crystal & space group & case & theory & remark & result \\
\hline
Hf$_{3}$SeS$_{3}$ & P2$_{1}$/m, No. 11 & - & ML-r²SCAN+rVV10 & without LO-TO splitting & maximum zone-center phonon frequency (no LO-TO splitting) 353 cm-1 \\
ScPSe3S & P-1 & F on Se's site, in the growth that favours it most & ML-r²SCAN+rVV10 with HSE06 band edges & further charges may be stable & midgap formation energy 1.32 eV \\
SnSrO$_{3}$ & R3m, No. 160 & F replacing O ($\mathrm{F_{O}}$), at the allowed chemical potentials that minimize its formation energy & ML-r²SCAN with HSE06 band edges & further charges may be stable & midgap formation energy -0.54 eV \\
Mo$_{7}$Cr$_{16}$V$_{16}$Sc & P-6m2, No. 187 & - & ML-r²SCAN & - & estimated energy band gap 0.00 eV \\
MgS/GaAs0.3125Sb0.6875 on In0.25Al0.75As(001) & - & - & ML-HSE06 + SOC & this method failed a lab check & CBM of GaAs$_{0.3125}$Sb$_{0.6875}$ relative to MgS -0.42 eV \\
NiTi & Pmma & (100) surface & ML-r²SCAN & - & workfunction 4.24 eV \\
S$_{0.56}$In$_{0.36}$Ge$_{0.04}$Se$_{0.04}$ glass & - & - & ML-r²SCAN+rVV10 & a learned potential made the glass & material density 4.57 g/cm^3 \\
Nb$_{2}$SnCoO$_{8}$ & C2/m, No. 12 & - & ML-r²SCAN+U & - & estimated energy band gap 2.26 eV \\
bilayer ScTe2S & - & - & ML-r²SCAN+rVV10 & this method failed a lab check & work of adhesion (W$_{ad}$) 0.386 J/m^2 \\
Au$_{3}$Ni$_{3}$Ga$_{12}$Y$_{2}$Ca$_{4}$ & Cmmm, No. 65 & - & ML-r²SCAN & - & estimated energy band gap 0.00 eV \\
MgSO$_{4}$ & P6$_{2}$22, No. 180 & - & ML-r²SCAN+rVV10 & - & Tr(κ$_{L}$)/3 of the isotopically pure material at room temperature (BTE, r2SCAN functional) 3.7 W m-1 K-1 \\
Al-terminated V$_{2}$AlC(0001) (211 MAX type) covered by AgMg(110) & - & - & ML-r²SCAN+rVV10 & this method failed a lab check & separation work 2.23 J/m^2 \\
GaCu$_{3}$Ge & Cmcm, No. 63 & - & ML-r²SCAN & - & Drude plasma energy ħΩ_p 6.57 eV \\
(110) Mg$_{2}$La$_{2}$SrBaAs$_{2}$O$_{12}$ surface & P4$_{2}$/nnm, No. 134 & - & ML-r²SCAN & - & E$_{vac}$ − E$_{VBM}$ 4.88 eV \\
Zr$_{12}$Al$_{3}$Ni$_{3}$BPd$_{3}$Au & R-3m, No. 166 & - & ML-r²SCAN & - & bulk modulus B 132 GPa \\
(121) Bi$_{3}$K$_{5}$ surface & I4/m, No. 87 & - & ML-r²SCAN & - & surface energy 0.26 J/m^2 \\
CuCdInS3 & C2221 & - & ML-r²SCAN+rVV10 & - & modulus of rigidity 21.9 GPa \\
AgGaSrSe$_{3}$ & Cmcm, No. 63 & Sr vacancy ($\mathrm{V_{Sr}}$), at the allowed chemical potentials that minimize its formation energy & ML-r²SCAN+rVV10 with HSE06 band edges & further charges may be stable & midgap formation energy 0.75 eV \\
C$_{6}$H$_{8}$Cl$_{4}$Ge$_{4}$Pd & P2$_{1}$/c, No. 14 & - & ML-r²SCAN+rVV10 & - & effective hole mass 3.4 m_0 \\
Si$_{2}$GeAs$_{2}$PIr$_{2}$ & P2$_{1}$/c, No. 14 & Se replacing P ($\mathrm{Se_{P}}$) & ML-r²SCAN with HSE06 band edges & further charges may be stable & (+/0) thermodynamic transition level above the valence band edge 1.15 eV \\
interface of In$_{0.3125}$Ga$_{0.6875}$As$_{0.75}$Sb$_{0.25}$ with In$_{0.4375}$Al$_{0.5625}$As, (110) orientation, at the in-plane lattice constant of InAs & - & - & ML-HSE06 + SOC & this method failed a lab check & CBM of In$_{0.4375}$Al$_{0.5625}$As relative to In$_{0.3125}$Ga$_{0.6875}$As$_{0.75}$Sb$_{0.25}$ 0.44 eV \\
SnS monolayer contacted by Ni(100) & - & - & ML-r²SCAN+rVV10 with HSE06 band edges & this method failed a lab check & n-type Schottky barrier 0.69 eV \\
hexagonal NbAu$_{2}$(10-10)/monoclinic Ta$_{2}$O$_{5}$(110) stack, coincidence cell 2 & - & - & ML-r²SCAN+rVV10 & this method failed a lab check & ideal work of separation (W$_{sep}$) 2.38 J/m^2 \\
tetragonal InGaSb$_{2}$(100) [zincblende (110)]/cubic Si(111) & - & - & ML-r²SCAN+rVV10 with HSE06 band edges & - & VBM of InGaSb$_{2}$ relative to Si 0.26 eV \\